Estimates, from a fitted model

Each compound, then its ML-estimated band gap [eV]
Sn3Bi2Se6: 0.41
Na0.2Cs0.8YbO2: 4.19
SrAs2: 0.90
Ba2CrAg5S6: 1.32
Ag2SnF2(SeO3)2: 3.01
Cu2ZnSn0.19Ge0.81S4: 1.99
K0.45Rb0.55BaAsS4: 2.84
Na3NbSe4: 2.40
Al2Se2.6Te0.4: 3.03
Y2HgS4: 1.96
Se0.94Au0.06: 1.42
La4V2CdPd3O15: 1.67
BaPdF5.4Ni0.6: 2.80
Rb4Sn3SeI12: 1.23
KNaCO3Br: 5.67
Re0.98W0.02STe: 0.96
Mg1.21Ti0.79N2: 2.18
LiCdAs: 0.60
Rb2Si1.2NiC0.8: 1.29
Cu3In2MoO9: 2.25
Cu2GeS2.75Se0.25: 1.55
Na2AgIBr2 [Pnma]: 3.31
CsLi0.1W1.9O6: 3.31
Fe0.94Sc1.06O3: 2.16
Si0.8Se2Sn0.2: 2.10
PMo0.03W3.97O14: 3.03
RbSnAsSe5: 1.58
Tl2Ga2Se5: 1.73
Ga0.878In0.122As0.27Sb0.73: 0.61
GaI0.75Cl2.25O9 [P63]: 5.38
MnCrSbO5: 2.27
RbSi2RuO6: 2.01